Properties predicted by machine learning for possibly hypothetical materials (not simulated directly)

| Compound | Method | Remark | Valence offset (film less substrate) [eV] |
|---|---|---|---|
| Fm-3m KCl(100) on P-3m1 Ba5Ta4O15(0001) | ML-r2SCAN+rVV10 with HSE06 band edges | - | -0.62 |
| trigonal Ge$_{2}$Sb$_{2}$Te$_{5}$ (0001) on cubic Cs$_{2}$PbCl$_{6}$ (100) | ML-r2SCAN+rVV10 with HSE06 band edges | - | 2.03 |
| cubic InAs (110) on hexagonal CaAgP (10$\bar{1}$0) | ML-r2SCAN+rVV10 with HSE06 band edges | - | -0.87 |
| monoclinic ScNbO$_{4}$ (010) on cubic MgTe$_{2}$ (100) | ML-r2SCAN+rVV10 with HSE06 band edges | - | -3.43 |
| orthorhombic NdGaO$_{3}$ (001) on cubic C (100) | ML-r2SCAN+rVV10 with HSE06 band edges | 4f levels left out | -2.74 |
| orthorhombic Cs$_{2}$Se$_{3}$ (110) on orthorhombic SrHfO$_{3}$ (101), coincidence cell 2 | ML-r2SCAN+rVV10 with HSE06 band edges | - | 2.08 |
| tetragonal TeO$_{2}$ (100) on trigonal SrZn$_{2}$P$_{2}$ (0001) | ML-r2SCAN+rVV10 with HSE06 band edges | - | -2.28 |
| cubic PbTe (110) on pyrochlore Ca$_{2}$Ta$_{2}$O$_{7}$ (110) | ML-r2SCAN+rVV10 with HSE06 band edges | - | 1.86 |
| tetragonal SnO$_{2}$ (100) on orthorhombic AlTaO$_{4}$ (010) | ML-r2SCAN+rVV10 with HSE06 band edges | - | -0.90 |
| P63mc GaN(10-10) on P63/mmc MoS2(0001) | ML-r2SCAN+rVV10 with HSE06 band edges | - | -0.67 |
| skutterudite CoSb$_{3}$ (110) on cubic Si (111) | ML-r2SCAN+rVV10 with HSE06 band edges | - | 0.34 |
| Fm-3m NaCl(100) on Pnma LaAsTe(101) | ML-r2SCAN+rVV10 with HSE06 band edges | - | -4.01 |